KZnSb (P-6m2), (0001) surface | ML-r2SCAN+rVV10 | ionization energy: 1.41 eV
Ba2NiUO6 (#225), (110) slab | an ML model of the study of adsorption in HSE06 (starting from r2SCAN's structures) | adsorption energy E_ads of H at the HSE06 level: -0.86 eV
Ni2TaMg (#225), (111) slab | ML-DFT-r2SCAN | work function: 3.78 eV
trigonal CdAs2O6(10-12)/tetragonal Na2HgO2(110) heterointerface | ML-r2SCAN+rVV10 with HSE06 band edges | valence band discontinuity ΔE_v (positive if higher in CdAs2O6): -1.32 eV
hexagonal NdGa2(0001) on top of orthorhombic AgCuS(010) | ML-r2SCAN+rVV10 (remark: this method failed a lab check) | work of separation: 2.63 J/m²
tetragonal CdSiAs2(110) on top of orthorhombic LiC(112) | ML-r2SCAN+rVV10 (remark: this method failed a lab check) | work of separation: 0.75 J/m²
LaLuO3–SrHfO3 heterointerface, (001) orientation, at the in-plane lattice constant of LaScO3 | an ML model of a dielectric-dependent hybrid+SOC (remark: this method failed a lab check) | conduction band discontinuity ΔE_c (positive if higher in SrHfO3): -1.11 eV
Pd12SnBi3 (#160) | ML-DFT-r2SCAN | bare plasma frequency ω_pl: 3.32 eV
cadmium iodide (CdI2) (#72), (010) slab | ML-r2SCAN+rVV10 | ionization energy: 6.68 eV
Bi4AsP3 (#84), for T = 300 K | ML-r2SCAN+rVV10 | κ_L (isotopically pure): 4.2 W m⁻¹ K⁻¹
tetragonal PtS(110)/tetragonal CuInSe2(110) heterointerface | ML-r2SCAN+rVV10 with HSE06 band edges | valence band discontinuity ΔE_v (positive if higher in PtS): -0.08 eV
amorphous Ti64Ge21Nb15 oxide | ML-r2SCAN with HSE06's shift (remark: a learned potential made the glass; this method failed a lab check) | estimated Tauc optical gap: 4.16 eV
Ba3SrTi4O12 (I4mm), K on Ba's site | an ML model of the study of a defect (r2SCAN, against HSE06's band edges) (remark: further charges may be stable) | mid-gap defect formation energy in the most favourable chemical-potential limit: 0.09 eV
α-Al(111)/tetragonal Bi2O2Se(112) interface | ML-r2SCAN+rVV10 with HSE06 band edges (remark: this method failed a lab check) | Φ_Bn: -0.60 eV
Si–Ge0.90625Sn0.09375 heterointerface, (110) orientation, at the in-plane lattice constant of Si | ML-HSE06+SOC (remark: this method failed a lab check) | conduction band discontinuity ΔE_c (positive if higher in Ge0.90625Sn0.09375): -0.07 eV
Sb(0001) on top of MgGa2O4(001) | ML-r2SCAN+rVV10 (remark: this method failed a lab check) | work of separation: 0.36 J/m²
a-Ta0.56Hf0.22Sr0.22O2.06 | ML-r2SCAN with HSE06's shift (remark: a learned potential made the glass; this method failed a lab check) | estimated Tauc optical gap: 4.92 eV
Ba12Te3C2Se4S3 (P-1) | ML-DFT-HSE06 | estimated band-gap energy: 1.79 eV
W(111) contact to monolayer PdSe2 | ML-r2SCAN+rVV10 | unrelaxed W_sep: 5.61 J/m²
BiGaIr2S6 (P21/m), V on Bi's site | ML-r2SCAN with HSE06 band edges (remark: further charges may be stable) | (−1/0) CTL above the VBM: 0.91 eV
Cu3MoO6 (#14), point defect N_{O} | ML-DD-RSH-CAM (remark: further charges may be stable) | (−1/0) CTL above the VBM: 2.16 eV
Pd2PtZn (#123) | ML-DFT-r2SCAN | bare plasma frequency ω_pl: 6.42 eV
Fr2Rb3Sr5F15 (#221) | ML-DFT-r2SCAN | electronic dielectric constant: 2.10
monolayer MoSi2N4 on Pt(111) | ML-r2SCAN+rVV10 | unrelaxed W_sep: 0.55 J/m²
Pm-3m Na3OCl(110) on F-43m AlP(110) | ML-r2SCAN+rVV10 with HSE06 band edges | valence band discontinuity ΔE_v (positive if higher in Na3OCl): 0.65 eV
amorphous Si78K16P6 oxide | ML-DFT-r2SCAN (remark: a learned potential made the glass) | static k value: 4.80
NaBa16Ag7Sc8O32 (#139), point defect Si_{O} | ML-r2SCAN+rVV10 with HSE06 band edges (remark: further charges may be stable) | (−1/0) CTL above the VBM: 2.32 eV
sulfur trioxide (SO3) (#167), neutral point defect V_{S}, S-rich chemical potentials | ML-DFT-r2SCAN | energy of formation: 8.19 eV
a-Si0.68Ta0.32O2.16 | ML-r2SCAN+rVV10 (remark: a learned potential made the glass) | mass density (ρ): 3.96 g/cm^3
Sb(0001) contact to monolayer ZrSe2 | ML-r2SCAN+rVV10 | unrelaxed W_sep: 0.27 J/m²
BaSr3Mg4Bi8Pd4 (#14) | ML-r2SCAN+rVV10 | K_0: 49.8 GPa
KNaGdAsO5 (#129), (111) slab, from the bulk band edges | ML-DFT-HSE06 | ionization energy: 5.45 eV